Output of a DFT surrogate for materials that may not exist

## In5Ni6Mo(010) surface (space group Cmmm)
ML-RPBE results
ΔE_ads(CO) at the RPBE level: -1.2 eV